Values estimated by a neural network for real and hypothetical materials (not simulated directly):

RuIr2 (I41/amd), (114) surface / ML-r2SCAN / E_surf: 2.72 J/m^2
amorphous (Nb2O5)0.653(SiO2)0.347 / ML-r2SCAN+rVV10 (remark: a learned potential made the glass) / formation energy: -2.86 eV atom⁻¹
C4H14Cl4CuN2 (No. 14) / ML-r2SCAN+rVV10 / m_e*: 11.2 m_0
PuVMn2 (No. 62) / ML-r2SCAN / ħω_p: 1.79 eV
ZnxCd1−xSe (x = 0.0625)/AlSb interface, (110) orientation, at the in-plane lattice constant of InAs / ML-HSE06 + SOC (remark: this method failed a lab check) / ΔE_c (AlSb relative to Zn0.0625Cd0.9375Se): 1.22 eV
ZrRu/BAs(110) metal-semiconductor junction / ML-r2SCAN with HSE06 band edges (remark: this method failed a lab check) / Schottky barrier height for electrons: 1.36 eV
amorphous In59Sn18Mg18W5 oxide / ML-r2SCAN+rVV10 (remark: a learned potential made the glass) / mass density (ρ): 6.41 g cm⁻³
Sr3Nd4O9 (No. 2), (101) face, from the bulk band edges / ML-r2SCAN (remark: 4f levels left out) / IP: 4.72 eV
Sr3N2 (Ia-3), neutral Sr vacancy, Sr-rich / ML-r2SCAN / formation energy E_f: 3.75 eV
CsPa(PO4)2 (No. 147) / ML-r2SCAN / hole effective mass: 5.1 m_0
Pd(001)/C-ended W2C(110) / ML-r2SCAN+rVV10 (remark: this method failed a lab check) / work of interfacial separation per unit area: 3.61 J/m^2
TiRh2Al9 (No. 160) / ML-r2SCAN / ħω_p: 2.28 eV
Ag3PSe4 (No. 31), F-on-Se substitution / ML-r2SCAN with HSE06 band edges (remark: further charges may be stable) / ε(+/0) − E_v: 1.06 eV
Co4AlSi3 (P4/mmm) / ML-r2SCAN / formation energy per atom: -0.47 eV atom⁻¹
amorphous Ta0.7Ca0.3O2.05/4H-SiC heterojunction / ML-r2SCAN with hybrid band edges (remark: a learned potential made the glass; this method failed a lab check) / conduction band offset (Ta0.7Ca0.3O2.05 relative to 4H-SiC): 0.35 eV
PdSn4 on AlGaN2(0001) / ML-r2SCAN / interfacial energy σ: 1.27 J/m^2
Au(111) on GeO2(101) (rutile structure) / ML-r2SCAN+rVV10 with HSE06 band edges / Schottky barrier height for electrons: 0.58 eV
Bi2Sn3Te6 (No. 166) / ML-r2SCAN+rVV10 / m_e*: 0.233 m_0
ScFeEu2 (No. 123), (111) face / ML-r2SCAN / E_vac − E_F: 2.85 eV
ErSb/O-terminated diamond(100) metal-semiconductor junction / ML-r2SCAN with HSE06 band edges (remark: this method failed a lab check; 4f levels left out) / Schottky barrier height for electrons: 3.42 eV
Li2MgGa4 (No. 194) / ML-r2SCAN / formation energy per atom: -0.25 eV atom⁻¹
TiV44B90 (No. 12) / ML-r2SCAN / estimated E_gap: 0.00 eV
ordered CuAlSe0.5S1.5 (No. 5), Fe-on-Cu substitution / ML-DD-RSH-CAM (remark: further charges may be stable) / ε(+/0) − E_v: 2.43 eV
ScCu/AlN(10-10) metal-semiconductor junction / ML-r2SCAN / interfacial energy σ: 0.85 J/m^2